Crystal	Symmetry	System	Method	Remark	Result
Hf4Ca3SnO12	Pm, monoclinic	-	ML-r2SCAN	-	ionic permittivity 34.5
Cu4Cr	R-3m	-	ML-r2SCAN	-	interband ε2 (1 eV) 42.1
rhombohedral AlF3(01-12) covered by hexagonal ZnO(11-20)	-	-	ML-r²SCAN+rVV10	-	interface dipole -2.63 eV
Mg2SbAsPt5	Pmm2, orthorhombic	-	ML-r2SCAN	-	reflectance (633 nm) 56.4 %
Zr2GeSb3	P-4m2, tetragonal	-	ML-r2SCAN	-	daylight through a 10 nm film 18.2 %
CaHf8Mg3Ti4	P6mm	-	ML-r2SCAN	-	sunlight absorbed by an opaque piece 40.9 %
Rb2NpO2Cl4	C2/m	-	ML-r²SCAN+rVV10 shifted to the HSE06 gap	-	Abbe number 33.1
La4Mn2GaGeN2	Cmcm	-	ML-r2SCAN	-	absorption of a small sphere in water (700 to 1350 nm) 6.06 μm²/μm³
As8IrPt7Rh8	P-62m, hexagonal	-	ML-r2SCAN	-	interband ε2 (1.25 eV) 28.7
Ir2Sn2Rb2O7	P-3m1, trigonal	-	ML-HSE06	-	predicted least direct gap 3.09 eV
Cr2UAg2O10	Pnma, orthorhombic	-	ML-r2SCAN	-	hole mass (along c) 8.2 m_e
Al0.0625Ga0.9375As0.125Sb0.875/In0.75Al0.25As heterostructure, coherently strained to (110)-oriented GaSb	-	-	ML-HSE06 + SOC	-	predicted second layer's gap 0.554 eV
C12H14IN6O2S	P-1, triclinic	(10-1) facet, from the bulk band edges	ML-HSE06	-	electron affinity 2.79 eV
Al2CaP2	P63/mmc, hexagonal	-	ML-r2SCAN	-	Debye temperature of the mean phonon frequency 492 K
CaCu2SeO6	C2/c, monoclinic	-	ML-r²SCAN+U	-	largest spin moment within a sphere 0.71 μB
K2CdHfSe4	P2/m	-	ML-r²SCAN + SOC	-	conduction spin splitting coefficient α 0.0000 eV Å
C2H13BrO12Se2U	P-1, triclinic	-	ML-r²SCAN+rVV10	-	Debye temperature 255 K
AuPtHf2	P21/m, monoclinic	-	ML-r2SCAN	-	interband ε2 (0.75 eV) 42.7
Ga4Ag3PtSr2	P-4m2, tetragonal	-	ML-r2SCAN	-	resistivity times mean free path along worst axis 34.6 ×10⁻¹⁶ Ω m²
InAuCa2	P21/m, monoclinic	-	ML-r2SCAN	-	lowest plasmon 10.3 eV
H12C12S2N2O3	P-1, triclinic	-	ML-HSE06	-	density 1.48 g/cm³
melt-quenched amorphous Te0.5Nb0.5O2.25	-	-	ML-r²SCAN+rVV10	a learned potential made the glass	mean bond length 1.960 Å
Rh3Te2	Ibam, orthorhombic	-	ML-r2SCAN	-	interband ε2 (3 eV) 13.8
Sr4Hf8TiMn3O28	P-1	at 300 K	ML-r2SCAN	-	frequency below which heat is carried (50%) 52.6 cm-1
RhOF	Pmn21, orthorhombic	-	ML-r²SCAN shifted to the HSE06 gap	-	refractive index at long wavelengths 2.95
trigonal Ge2Sb2Te5(0001) covered by cubic KBr(100)	-	-	ML-r²SCAN+rVV10	-	interface dipole -0.19 eV
In3NiPd4	P4/mmm, tetragonal	-	ML-r2SCAN	-	wavelength (dip in reflectance) 473 nm
In2GaAlP4	I-42m	-	ML-r2SCAN	-	size of hydrostatic d 0.00 pC/N
CaSrF2	R-3m, rhombohedral	-	ML-r2SCAN	-	mean sound speed 2.92 km/s
BAlN2	Pmc21, orthorhombic	-	ML-r²SCAN shifted to the HSE06 gap	-	predicted onset above band gap 0.659 eV
Ca2Ga28Ag3Pt15Au4	Immm	-	ML-r2SCAN	-	interband ε2 (1.25 eV) 31.1
Ge7WF32	R3m, rhombohedral	for T = 300 K	ML-r2SCAN	-	lattice thermal conductivity (c) 0.73 W/(m K)